These calculated values have been blurred a little, so none is exact.

When C in place of Ge or Si at the interface of Ge on Si0.25Ge0.75(001) (1.59×10¹⁴ per cm²) (remark: the alloy is an ordered stand-in) is treated with approximate HSE06, the segregation energy (from the interior of Si0.25Ge0.75) is about 0.0 eV.
For boron occupying Ge or Si lattice sites at the interface of Si0.5Ge0.5 on (110)-oriented silicon (1.19×10¹⁴ cm⁻²) (remark: the alloy is an ordered stand-in), we find the approximate r2SCAN segregation energy (from the interior of Si) to be -0.16 eV.
Question: For Cd incorporated on Al or Ga sites at the Al0.25Ga0.75As/GaAs(001) heterojunction interface (0.78×10¹⁴ cm⁻²), what is the segregation energy (from the interior of GaAs) in approximate r2SCAN? Answer: 0.01 eV.
We report the approximate HSE06 segregation energy (from the interior of InP) for Ga incorporated on Al or In sites at the In0.5Al0.5As/InP(001) heterojunction interface (1.43×10¹⁴ cm⁻²) as about -0.03 eV.
The approximate r2SCAN data give the segregation energy (from the interior of GaAs) for an interstitial copper atom at the interface of In0.5Ga0.5P grown on (001)-oriented GaAs (0.78×10¹⁴ cm⁻²) as about -0.3 eV.
The entry for bismuth occupying Ge or Si lattice sites at the interface of Si0.75Ge0.25 on (110)-oriented silicon (1.19×10¹⁴ cm⁻²) (remark: the alloy is an ordered stand-in) records the approximate HSE06 segregation energy (from the interior of Si) as about -0.03 eV.
For a system consisting of Sn incorporated on Ga or In sites at the In0.25Ga0.75As/GaAs(001) heterojunction interface (0.78×10¹⁴ cm⁻²), the approximate r2SCAN segregation energy (from the interior of GaAs) is 0.02 eV.
